amorphous Al0.61B0.39OxNy (N/(N+O) = 0.27)
functional: ML-r²SCAN with HSE06's shift
remark: a learned potential made the glass; this method failed a lab check
predicted band gap energy by the Tauc method: 5.34 eV

amorphous Si0.77Al0.12Ti0.11O1.94
functional: ML-r²SCAN with HSE06's shift
remark: a learned potential made the glass; this method failed a lab check
predicted band gap energy by the Tauc method: 4.76 eV

amorphous Si0.7B0.22Li0.08O1.77
functional: ML-r²SCAN with HSE06's shift
remark: a learned potential made the glass; this method failed a lab check
predicted band gap energy by the Tauc method: 7.85 eV

amorphous Hf0.87Ba0.13O1.87
functional: ML-r²SCAN with HSE06's shift
remark: a learned potential made the glass; this method failed a lab check
predicted band gap energy by the Tauc method: 5.52 eV